Estimated by a model fitted to DFT

ML-HSE06 run on wurtzite GaN, Ta at a site normally held by Ga with I occupying one N site as its nearest neighbour finished: pair binding energy for a Fermi level at the valence band's top = -1.59 eV